YCoSn in P-62m / ML-r²SCAN / transverse speed of sound 2.70 km s⁻¹